Neural-network predictions for real and hypothetical materials (not calculations)

[ML-PBE0] SrClF₃ (P6̄m2): low-frequency dielectric constant = 15
[ML-DFT (r2SCAN)] Fr₃LaSb₂O₆ (P3̄m1): low-frequency dielectric constant = 11